A fitted model's guesses for known or invented materials (not first-principles results).

Crystal, Space group, Method, ΔEf [eV per atom]
In4MgSc3, P4/mmm, ML-DFT (r2SCAN), -0.46